According to ML-r2SCAN+rVV10 with HSE06 band edges, the O_i defect in BeO (space group F-43m) (in the growth that favours it most) (remark: further charges may be stable) has an E_form (E_F at midgap) of 5.39 eV.
At the ML-r2SCAN with HSE06 band edges level, Cr on Ge's site in Ag2HgGeS4 (space group Pmn21) (in the growth that favours it most) (remark: further charges may be stable) shows an E_form (E_F at midgap) of 0.97 eV.
According to an ML model of the study of a defect (r2SCAN+rVV10, against HSE06's band edges), the Mg_i defect in BiCs3O (space group P3_1) (remark: further charges may be stable) has a defect formation energy for a midgap Fermi level, minimized over the allowed atomic chemical potentials of 2.28 eV.
At the ML model of the study of a defect (r2SCAN+rVV10, against HSE06's band edges, with one trapped carrier's self-interaction removed) level, the N_P defect in FeGe4P4 (space group P1) (remark: further charges may be stable) shows a defect formation energy for a midgap Fermi level, minimized over the allowed atomic chemical potentials of 1.95 eV.
According to ML-r2SCAN+rVV10 with HSE06 band edges, the V_Ti defect in TiW2Se6 (space group C222_1) (in the growth that favours it most) (remark: further charges may be stable) has an E_form (E_F at midgap) of 1.91 eV.
At the ML model of the study of a defect (r2SCAN+rVV10, against HSE06's band edges) level, the H_i defect in BiSr6P3 (space group C2) (remark: further charges may be stable) shows a defect formation energy for a midgap Fermi level, minimized over the allowed atomic chemical potentials of 0.61 eV.
At the ML-r2SCAN with HSE06 band edges level, S on As's site in Ti2GaIrAs2 (space group Pm) (in the growth that favours it most) (remark: further charges may be stable) shows an E_form (E_F at midgap) of 1.20 eV.
According to ML-r2SCAN+rVV10 with HSE06 band edges, Fe on Be's site in BeIn2Se2S2 (space group P1) (in the growth that favours it most) (remark: further charges may be stable) has an E_form (E_F at midgap) of 0.18 eV.
At the ML-r2SCAN+rVV10 with HSE06 band edges level, the In_Cd defect in CdHg2MgTe4 (space group I-42m) (in the growth that favours it most) (remark: further charges may be stable) shows an E_form (E_F at midgap) of -0.12 eV.
According to an ML model of the study of a defect (r2SCAN, against HSE06's band edges), the H_i defect in Ag3SbTe4 (space group Pmn2_1) (remark: further charges may be stable) has a defect formation energy for a midgap Fermi level, minimized over the allowed atomic chemical potentials of 1.38 eV.
According to ML-r2SCAN with HSE06 band edges, the Fe_Al defect in AlGaCu2Se2S2 (space group C2) (in the growth that favours it most) (remark: further charges may be stable) has an E_form (E_F at midgap) of -0.05 eV.
According to ML-r2SCAN with HSE06 band edges, the Cr_Mg defect in Ga2MgGeN4 (space group I-42m) (in the growth that favours it most) (remark: further charges may be stable) has an E_form (E_F at midgap) of 0.80 eV.